A fitted model's guesses for possibly hypothetical materials

Compound	Space group	Case	Theory	Remark	Result
AcScOSe2	C2/m, #12	-	ML-DFT-HSE06	-	estimated band gap 1.88 eV
fcc Ag (111) on antifluorite Na2O (111), coincidence cell 2	-	-	ML-r2SCAN+rVV10 with HSE06 band edges	this method failed a lab check	electron barrier 2.58 eV
Y21TcGe14B7Ir22	P3m1, #156	-	ML-DFT-PBEsol	-	resistivity at 300 K 107 μΩ cm
InGaTe3	Cc, #9	-	ML-HSEsol	-	static dielectric constant 12.2
C11H17NO	C2, #5	-	ML-r2SCAN+rVV10	-	mean lattice thermal conductivity with one isotope of each element at 300 K by the Boltzmann equation in r2SCAN 1.70 W/(m K)
AsSe5	C2, #5	-	ML-r2SCAN+rVV10	-	hole mass 1.00 m_e
Nb3O7Cl	Pnma, #62	-	ML-DFT-r2SCAN	-	bulk modulus 87 GPa
Rb2Sb2USe6	C2/m, #12	-	ML-r2SCAN+rVV10	-	mean electron effective mass 15.9 electron masses
MgAlPSe	R3m	Se on P's site	ML-r2SCAN with HSE06 band edges	further charges may be stable	transition level above valence band (+1/0) 2.91 eV
KYMn4Si7(112) surface	I-4m2, #119	-	ML-DFT-r2SCAN	-	surface energy 1.11 J/m²
Si6MoRh5	Cmmm, #65	-	ML-DFT-r2SCAN	-	estimated band gap 0.00 eV
La3AgSnSe7	P63, #173	-	ML-r2SCAN+rVV10, without spin-orbit coupling, over all directions	-	mean electron effective mass 0.93 electron masses
orthorhombic LaYO3 (100) deposited on orthorhombic InVO4 (001), coincidence cell 2	-	-	ML-r2SCAN+rVV10	this method failed a lab check	work of separation 1.75 J/m²
Cs2TaBr5Cl	I4mm	-	ML-DFT-HSE06	-	estimated band gap 1.38 eV
Sr3Fe2Ga2	C2/m, #12	-	ML-DFT-r2SCAN	-	formation energy -0.07 eV per atom
MgZnSi2As4	I-4, #82	-	ML-r2SCANh	-	electronic permittivity 9.4
fcc Au (100) on rhombohedral BaSnF6 (10-10)	-	-	ML-r2SCAN+rVV10 with HSE06 band edges	this method failed a lab check	electron barrier 1.58 eV
Ga3Se(01-15) surface	R-3m, #166	-	ML-r2SCAN+rVV10	-	surface energy 0.49 J/m²
K4Nb4O13(O2)	P21, #4	(001) surface	ML-DFT-r2SCAN	-	ionization potential 5.24 eV
amorphous Sr50H16N34 at 2.004 g/cm³	-	-	ML-r2SCAN+rVV10	a learned potential made the glass	formation energy -0.85 eV/atom
Na3ScF6	P21/c, #14	substitutional O impurity at the F site	ML-DD-RSH-CAM	further charges may be stable	transition level above valence band (+1/0) 4.88 eV
RbSnCl3	R-3, #148	-	ML-DFT-HSE06	-	estimated band gap 4.16 eV
β-W	-	dilute Rh dopant	ML-DFT-r2SCAN	-	heat of solution from its element -0.01 eV
amorphous Se0.61Ge0.26Te0.13	-	-	ML-r2SCAN+rVV10	a learned potential made the glass	density 4.36 g/cm³